formula; space group; theory; Young's modulus [GPa]
Na2CsCrF6 (sodium cesium chromium fluoride); Fm-3m, cubic; ML-r2SCAN+U; 52